Estimates for ideal, clean interfaces

ML-r²SCAN+rVV10 predicts that BaSnO3(110) (Pm-3m)/XeF4(10-2) (P21/c) has a work of separation of 2.35 J m-2.

ML-r²SCAN+rVV10 gives TiGe2(010) (Fddd)/TiC(100) (Fm-3m) a work of separation of 1.69 J m-2.

ML-r²SCAN+rVV10 gives Fd-3m Si(110) on Cmcm AgCuS(010) a work of separation of 1.88 J m-2.

ML-r²SCAN+rVV10 gives ZrN(100) (Fm-3m)/Zr(0001) (P63/mmc) a work of separation of 2.94 J m-2.

ML-r²SCAN+rVV10 gives BeO(10-10) (P63mc)/SrSb2O6(11-20) (P-31m) a work of separation of 1.1 J m-2.

ML-r²SCAN+rVV10 gives Co2MnAl(111) (Fm-3m)/Mo2C(101) (Pbcn) a work of separation of 4.94 J m-2.

ML-r²SCAN+rVV10 gives Cu(100) (Fm-3m)/HfB12(111) (Fm-3m) a work of separation of 4.08 J m-2.

ML-r²SCAN+rVV10 gives YCu5(0001) (P6/mmm)/PdCu3(111) (Pm-3m) a work of separation of 3.53 J m-2.

ML-r²SCAN+rVV10 predicts that YIr2(110) (Fd-3m)/YPtSb(110) (F-43m) (remark: this method failed a lab check: work of separation) has a work of separation of 2.86 J m-2.

ML-r²SCAN+rVV10 gives NaLuS2(10-14) (R-3m)/Rb2Se(110) (Fm-3m) a work of separation of 0.56 J m-2.

ML-r²SCAN+rVV10 predicts that SrPd5(10-10) (P6/mmm)/NaCl(100) (Fm-3m) (remark: this method failed a lab check: work of separation) has a work of separation of 0.47 J m-2.

ML-r²SCAN+rVV10 gives C2/m Ga2O3(100) on I-42d MgGeAs2(001) a work of separation of 0.57 J m-2.

ML-r²SCAN+rVV10 gives OsSb2(110) (Pnnm)/CaSnO3(10-14) (R-3) a work of separation of 0.73 J m-2.

ML-r²SCAN+rVV10 predicts that Ru(0001) (P63/mmc)/NiSi3P4(102) (I-42m) (remark: this method failed a lab check: work of separation) has a work of separation of 3.19 J m-2.

ML-r²SCAN+rVV10 predicts that Cu3Au(111) on corundum-structured Al2O3(0001) (remark: this method failed a lab check: a work of adhesion's change between two substrates) has a work of separation of 1.29 J m-2.

ML-r²SCAN+rVV10 gives AgLaOS(001) (P4/nmm)/ZnGa2Se4(001) (I-4) a work of separation of 2.03 J m-2.

ML-r²SCAN+rVV10 predicts that LaSn3(100) (Pm-3m)/RbAu(110) (Pm-3m) (remark: this method failed a lab check: work of separation) has a work of separation of 0.83 J m-2.

ML-r²SCAN+rVV10 predicts that Hf3Al3C5(0001) (P63/mmc)/YbHg(111) (Pm-3m) has a work of separation of 2.26 J m-2.

ML-r²SCAN+rVV10 predicts that BaAg2(112) (Imma)/NdZn(110) (Pm-3m) has a work of separation of 1.54 J m-2.

ML-r²SCAN+rVV10 predicts that P63/mmc Cr2AlC(0001) on Pm-3m FeNi3(110) has a work of separation of 5.42 J m-2.

ML-r²SCAN+rVV10 gives NaYS2(0001) (R-3m)/Li2CeP2(0001) (P-3m1) a work of separation of 0.78 J m-2.

ML-r²SCAN+rVV10 predicts that Pt3Si(10-1) (C2/m)/Bi2O2Se(103) (I4/mmm) (remark: this method failed a lab check: work of separation) has a work of separation of 1.37 J m-2.

ML-r²SCAN+rVV10 gives P6/mmm TiB2(10-11) on R-3m NiCl2(0001) (remark: this method failed a lab check: work of separation) a work of separation of 0.48 J m-2.

ML-r²SCAN+rVV10 predicts that MnTe(0001) (P63/mmc)/SrS(100) (Fm-3m) has a work of separation of 0.31 J m-2.

ML-r²SCAN+rVV10 predicts that V(110) (Im-3m)/Fe(100) (Im-3m) has a work of separation of 5.38 J m-2.

ML-r²SCAN+rVV10 gives Sn(100) on Ta3N5(110) (remark: this method failed its lab check) a work of separation of 0.91 J m-2.

ML-r²SCAN+rVV10 predicts that P21/c Pd7Se2(001) on Pm-3m Fe4N(100) has a work of separation of 3.69 J m-2.

ML-r²SCAN+rVV10 gives P63/m Nb3S4(10-10) on Fm-3m CoSi2(111) a work of separation of 1.91 J m-2.

ML-r²SCAN+rVV10 gives Ta4N5(100) (I4/m)/Pt2Ge3(100) (Pnma) a work of separation of 2.33 J m-2.

ML-r²SCAN+rVV10 predicts that MgB2(10-11) (P6/mmm)/Rh2S3(001) (Pbcn) (remark: this method failed a lab check: work of separation) has a work of separation of 2.16 J m-2.

ML-r²SCAN+rVV10 predicts that KPrO2(0001) (R-3m)/AlNbO4(001) (C2/m) has a work of separation of 0.62 J m-2.

ML-r²SCAN+rVV10 gives Ni3Ge(110) (Pm-3m)/KHgF3(110) (Pm-3m) (remark: this method failed a lab check: work of separation) a work of separation of 2.29 J m-2.